Calculated results with some random noise added

Within approximate r2SCAN, V_{O}-mediated N_{O} diffusion in wurtzite BeO (space group P6₃mc) (1- charge state) (remark: At the highest saddle the closed shell isn't the lowest electronic state) is found to have a migration barrier (within the (0 0 1) plane) of 5.89 eV.
Sb interstitial migration in zinc-blende BN (space group F-43m) (3+ charge state) was studied in approximate HSE06 (remark: r2SCAN's barrier changed by -0.38 eV from the smaller supercell to the larger, so it may not be converged in the cell's size), where its migration barrier (in all three dimensions) equals 6.17 eV.